Surrogate-model predictions

baddeleyite-type HfO₂, Hf-site Fe complexed with an O interstitial | ML-predicted hybrid DFT (HSE06) (remark: shallow levels aren't counted) | (3−/−) CTL above the VBM: 2.72 eV
alpha-Al2O3 (R-3c), B on Al's site next to Fe on Al's site | surrogate hybrid DFT (HSE06) (remark: shallow levels aren't counted) | (0/+) CTL above the VBM: 1.37 eV